Estimated by a model fitted to DFT

rhombohedral LaAlO3 [R-3c], S_O substitution beside Mg on the Al site by estimated HSE06 → binding energy associated with Mg_Al(+1) + S_O(+6) → Mg_Al–S_O(+7) 1.37 eV
zinc-blende GaAs, tellurium substituting for arsenic next to a fluorine atom at an interstitial site by surrogate HSE06 → binding energy (positive if they attract) (between neutral defects) 1.69 eV
hexagonal La2O3, Y_La substitutional defect directly beside interstitial Cu by surrogate HSE06 → energy released by the reaction Y_La(0) + Cu_i(+1) → Y_La–Cu_i(+1) 0.24 eV
monoclinic HfO2, Br-on-O substitution directly beside W occupying one Hf site by ML-predicted HSE06 (remark: shallow levels aren't counted) → +5/+3 level, VBM-referenced 0.31 eV